C8H17NO8 in P-1 was studied in ML-r2SCAN+rVV10, where its hole effective mass equals 11.9 m_0.

Within ML-r2SCAN+rVV10 with HSE06 band edges, tetragonal bismuth oxyiodide (001) on cubic barium stannate (100) is found to have a valence band offset (film relative to the substrate) of -0.68 eV.

Within ML-r2SCAN with HSE06 band edges, ZrRuSi on 6H-SiC(0001) (remark: this method failed a lab check) is found to have an electron barrier height of 0.94 eV.

Al on Se's site in KLiTiSe3 in P-4 (in the growth that favours it most) was studied in ML-r2SCAN+rVV10 with HSE06 band edges (remark: further charges may be stable), where its defect formation energy with EF halfway between the VBM and CBM equals 2.99 eV.

Within ML-r2SCAN and r2SCAN+rVV10, CaBr2 in Pnnm, no. 58 is found to have an optical permittivity ε_opt of 3.04.

Mg8CoIn15O32 in R-3m, no. 166 was studied in ML-r2SCAN, where its bulk modulus equals 154 GPa.

Within ML-r2SCAN+rVV10, Sb2O2BrF in P-1, no. 2 is found to have a ΔEf of -1.53 eV/atom.

Within ML-r2SCAN+rVV10 with HSE06 band edges, the titanium dioxide (110) (brookite structure)/magnesium(0001) interface is found to have an electron barrier height of 0.24 eV.

amorphous Se-In-Ge (29 at.% In and 10 at.% Ge, balance Se) was studied in ML-r2SCAN+rVV10 (remark: a learned potential made the glass), where its Young's modulus equals 30.1 GPa.

Within ML-HSE06, BaYSi2RuRh in P3m1, no. 156 is found to have a predicted band-gap energy of 0.00 eV.

K3BAs2 in C2/c, no. 15 was studied in ML-r2SCAN, where its predicted band-gap energy equals 1.85 eV.

Within ML-PBEsol, Ta5TiNb4C3N7 in P-1, no. 2 is found to have a room-temperature resistivity of 32.3 micro-ohm cm.